Rough figures, taken from calculations and perturbed at random

HfO2 in Pca21, nearest-neighbour configuration of Ti on the Hf sublattice and the Hf monovacancy by approximate HSE06 (remark: the host may rearrange around Ti_Hf–v_Hf(-1); Ti_Hf–v_Hf can rearrange into a lower defect; the host may rearrange around v_Hf(-1); v_Hf can rearrange into a lower defect) -> binding energy (positive if they attract) (Ti_Hf(0) + v_Hf(-1) → Ti_Hf–v_Hf(-1)) 0.4 eV
wurtzite AlN, complex of O in place of one N atom and Zr replacing an Al atom by approximate HSE06 -> neutral complex dissociation energy 1.39 eV
diamond cubic Si, Bi on Si's site next to interstitial Ni by approximate HSE06 -> binding energy (positive if they attract) (Fermi level at the conduction band's bottom) -0.05 eV